Estimates, from a fitted model

For each compound: ML-estimated mean atomic volume [Å³]; ML-estimated volume modulus [GPa]; ML-estimated ΔH_f [eV atom⁻¹]; ML-estimated highest phonon frequency [cm-1]
Ho2Ru2S0.35O6.65: 11.74, 190, -2.49, 761
Sr3HfSnO7: 14.17, 140, -3.15, 747
Sc0.9Nd0.1Ba2Zn4O8: 14.04, 110, -2.54, 679
Na3SmGa3B12Se12I: 21.9, 28, -0.52, 1131
CsLiWO4: 19.17, 22, -2.38, 960
cubic GdFe4Ge12 (space group Im-3, #204): 16.06, 110, -0.20, 296
RbH2B6ClO10: 11.51, 43, -2.37, 2479
NaAg1.5Li1.5S2: 18.96, 39, -0.93, 378
Ho2Sn2Pd3: 20.2, 110, -0.96, 199
Pr12I17O6: 32.4, 28, -2.28, 345
Si2.25Bi3Ge0.75O10.5: 13.91, 78, -2.14, 1040
Sm3SbO7: 13.84, 160, -3.23, 757
Ca2CuSi3: 20.6, 69, -0.49, 408
KLi7FeP3O13: 10.92, 64, -2.53, 1149
NaMnH2CSeO6: 11.60, 45, -1.45, 2111
NaFeSeO4F: 13.06, 54, -1.64, 900